compound	space group	functional	effective mass of holes [m₀]
Sc(NH3)F3	R-3	ML-r2SCAN+U+rVV10	6.8
tetragonal Al16Zn2Ge14Se5S35	P4/n	ML-DFT-r2SCAN	1.65
cubic CaSiBr6	Fm-3m	ML-DFT-r2SCAN	1.70
rhombohedral Ba4P2O9	R3m	ML-DFT-r2SCAN	9.8
rhombohedral NiV2PO6	R3	ML-r2SCAN+U	12.0
C2H12O4S	P21/c	ML-r2SCAN+rVV10	10.1
trigonal RbV2AsO8	P-3	ML-DFT-r2SCAN	5.2
triclinic Y24Al7TcO48	P1	ML-DFT-r2SCAN	28.5